At the ML-r2SCAN meta-GGA level, ZnMo2O6 (space group P321) shows a modulus of rigidity of 96 GPa.

According to ML-DFT (PBEsol), TiCrBe (space group Imma) has a modulus of rigidity of 73 GPa.

According to ML-r2SCANh, Zn4Te3O (space group Pmc21) has an electronic contribution to the dielectric constant of 7.0.

According to ML-r2SCAN meta-GGA, the crystalline ReTaC2–amorphous HfO2 interface, interfacial oxygen 7 nm⁻² (remark: a learned potential made the glass; this method failed a lab check) has an EWF of 4.3 eV.

At the ML-r2SCAN+rVV10 with HSE06 band edges level, orthorhombic perovskite-type LaScO3(100) covered by Bi(0001) shows an electron barrier height of 3.0 eV.

According to ML-r2SCAN meta-GGA, the WAl2C2(10-13) surface (space group P-6m2) has a work function φ of 4.2 eV.

At the ML-HSE06 hybrid DFT level, the PbFCl-type lanthanum fluorosulfide(100) surface (from the bulk band edges) shows an ionization potential of 6.0 eV.

According to ML-HSE06 hybrid DFT, a (101) slab of BaTeO2(SO4) (space group P-421m) (from the bulk band edges) has an ionization potential of 7.3 eV.

According to ML-r2SCAN, quasi-harmonic to first order, MnNi3P2 (space group C2/m) has an αV/3 at 300 K (r2SCAN) of 13 ×10⁻⁶ K⁻¹.

At the ML-r2SCAN meta-GGA level, La2YInS6 (space group P21/m) shows a predicted band gap of 1.4 eV.

At the ML-r2SCAN+U level, Na3VF8 (space group P63mc) shows a static k value of 7.

At the ML-r2SCAN+rVV10 with HSE06 band edges level, the TaAs2(100) (C2/m)/Na2Se(111) (Fm-3m) contact, lattice match 2 (remark: this method failed a lab check) shows an electron barrier height of 1.2 eV.

According to ML-r2SCAN meta-GGA, Ca3Sc5Al3CuAu6 (space group Cmce) has a predicted band gap of 0.0 eV.

According to ML-r2SCAN+rVV10, glassy (Al2O3)0.465(TiO2)0.45(Nb2O5)0.085 (remark: a learned potential made the glass) has a formation energy per atom (E_form) of -3.2 eV per atom.

According to ML-DD-RSH-CAM, Al_Zn in Sr2ZnPdO5 (space group Cmc21) (remark: further charges may be stable) has a (1+/0) charge transition level above the VBM of 2.0 eV.

At the ML-r2SCAN meta-GGA level, In2P2O7 (space group P21/c) (T/K = 300) shows a kL (no isotope scattering) of 0.8 W/(m·K).